README: all listed values are machine-learned estimates of what the stated method would give and should not be cited as calculations or measurements. Some random noise has been added.

Result for a defect pair in Ge with Pt occupying one Ge site next to substitutional Sr, ML-HSE06 level, pair stabilization energy (energy saved by combining two neutral defects into a neutral complex): 1.4 eV.
For one H atom in place of a host O atom and an extra Ru atom between lattice sites on neighbouring sites in La2O3 (P-3m1), the ML-HSE06 pair binding energy (energy of the isolated neutral defects minus that of the neutral pair) is 2.95 eV.
[ML-HSE06] The pair stabilization energy (energy saved by combining two neutral defects into a neutral complex) for the nearest-neighbour configuration of interstitial Pt and the Ag_i defect in orthorhombic Si2N2O is 1.5 eV.
Entry for an interface between Ti3Ir (relaxed from COD 1537950) and Si(110) containing the S interstitial (remark: an idealized interface): ML-r2SCAN interface segregation energy = -2.9 eV.
For a system consisting of the Pd (fcc)/Si(001) interface with C occupying one Si site (remark: an idealized interface), the ML-r2SCAN dopant segregation energy (best interface site relative to the semiconductor interior, negative if the interface is preferred) is about -0.96 eV.
For the Te_O substitutional defect and interstitial Pt on neighbouring sites in TiO2 (I41/amd), the ML-HSE06 pairing energy (isolated neutral defects minus neutral pair, positive if bound) is 0.6 eV.
Using ML-r2SCAN+rVV10, we find that the relaxed work of separation (cost per unit area of detaching the film, with the impurity on the more favourable face) for the Au(111)/Re-ended ReB2(0001) (rhenium diboride structure) junction incorporating 7.9 atoms/nm² of N (remark: this method has passed no lab check, and failed one on pairs that react) is 1.1 J/m2.
As for Ge with a substitutional Al atom sitting right next to an extra H atom between lattice sites, the binding energy (separated minus paired, all defects neutral) with ML-HSE06 comes out at 1.7 eV.
With ML-r2SCAN, the segregation energy (negative when the best interface site is more stable than a site inside the semiconductor) for Mg substituting for Si at an interface site in the Pd3Pb/SiGe(001) stack (remark: an idealized interface) is -1.9 eV.
The ML-r2SCAN prediction for the minimum segregation energy (interface minus semiconductor interior, at the most favourable site) of Be at a site normally held by Si located at the Si(001)/WSi2 boundary (remark: an idealized interface) is -1.32 eV.
In the ML-HSE06 description of germanium containing one Mg atom in place of a host Ge atom and a single Sn atom replacing Ge as nearest neighbours, the pair binding strength (energy by which the neutral pair lies below its separate neutral constituents) is -0.1 eV.
